Estimated by a model fitted to DFT

| crystal | theory | remark | result |
|---|---|---|---|
| monoclinic Sr<sub>2</sub>Ru<sub>3</sub>O<sub>10</sub>(100)/orthorhombic Sr<sub>2</sub>Nb<sub>2</sub>O<sub>7</sub>(010) | ML-estimated r2SCAN+rVV10 | this method failed a lab check: work of separation | ideal work of separation (W<sub>sep</sub>) 0.9 J/m² |
| Fd-3m Ge(111) on I41/a SrZnF4(112) | ML-estimated r2SCAN+rVV10 | - | ideal work of separation (W<sub>sep</sub>) 0.94 J/m² |
| cubic CoGa(110)/orthorhombic CaTiO<sub>3</sub>(001) | ML-estimated r2SCAN+rVV10 | this method failed a lab check: work of separation | ideal work of separation (W<sub>sep</sub>) 0.91 J/m² |
| W(110) on ZrSi(111) (FeB structure) | ML-estimated r2SCAN+rVV10 | this method has passed no lab check, and failed one on pairs that react | separation work 4.31 J/m² |
| Rh(111)/RhSi(001) | ML-estimated r2SCAN+rVV10 | this method has passed no lab check, and failed one on pairs that react | separation work 3.94 J/m² |
| hexagonal Zr<sub>3</sub>Al<sub>3</sub>C<sub>5</sub>(0001)/cubic SrPd<sub>2</sub>(111) | ML-estimated r2SCAN+rVV10 | - | ideal work of separation (W<sub>sep</sub>) 2.58 J/m² |
| orthorhombic CoB(001)/orthorhombic Ca<sub>2</sub>Sn(100) | ML-estimated r2SCAN+rVV10 | this method failed a lab check: work of separation | ideal work of separation (W<sub>sep</sub>) 2.3 J/m² |
| Pm-3m SrHg(111) on P4/nmm LaOBr(001) | ML-estimated r2SCAN+rVV10 | this method failed a lab check: work of separation | ideal work of separation (W<sub>sep</sub>) 0.44 J/m² |
| cubic TiRe(111)/cubic PdCu<sub>3</sub>(100) | ML-estimated r2SCAN+rVV10 | - | ideal work of separation (W<sub>sep</sub>) 4.01 J/m² |
| Pd(111)/N-terminated Ta<sub>2</sub>N(−12−11) | ML-estimated r2SCAN+rVV10 | this method has passed no lab check, and failed one on pairs that react | separation work 3.92 J/m² |
| orthorhombic GeSe(100)/tetragonal SnO(001) | ML-estimated r2SCAN+rVV10 | - | ideal work of separation (W<sub>sep</sub>) 0.35 J/m² |
| Pm-3m FeNi3(111) on Cmcm CaTi2O4(001) | ML-estimated r2SCAN+rVV10 | - | ideal work of separation (W<sub>sep</sub>) 2.46 J/m² |
| Ir(001)/Ta<sub>2</sub>Si(112) | ML-estimated r2SCAN+rVV10 | this method has passed no lab check, and failed one on pairs that react | separation work 5.62 J/m² |
| cubic HoTe(100)/hexagonal Ru<sub>2</sub>B<sub>3</sub>(10-10) | ML-estimated r2SCAN+rVV10 | - | ideal work of separation (W<sub>sep</sub>) 2.25 J/m² |
| Pt(111)/AlF<sub>3</sub>(10−10) | ML-estimated r2SCAN+rVV10 | this method failed a lab check: a work of adhesion's change between two substrates | separation work 0.28 J/m² |
| tetragonal Pb<sub>2</sub>ZrTiO<sub>6</sub>(110) [perovskite (100)]/cubic NdN(100) | ML-estimated r2SCAN+rVV10 | - | ideal work of separation (W<sub>sep</sub>) 1.69 J/m² |